{"formula": "MgAu2S2", "sg": "I41/amd", "case": "interstitial H, in the growth that favours it most", "xc": "ML-r2SCAN with HSE06 band edges", "remark": "further charges may be stable", "midgap formation energy [eV]": 1.74}